Estimates, from a fitted model

# ML-estimated atomic volume Ω [Å³ per atom]; ML-estimated enthalpy of formation [eV/atom]; ML-estimated characteristic Debye temperature [kelvin]
AsKS₅Se: 26.0 -0.43 190
Cs2NaC6CoN6: 19.72 -0.20 230
Cd₆Eu₁₁P₁₂: 25.4 -1.1 250
CaN₄Rb₂S₄: 22.2 -0.43 220
Rb3AsN3O9F3: 16.11 -1.2 210
Ag₀.₉₈Cu₀.₀₂BiO₃: 14.72 -0.68 170
Sr3V1.6P0.4O8: 14.75 -3.1 410
Ca2LaC3O9F: 11.90 -2.7 460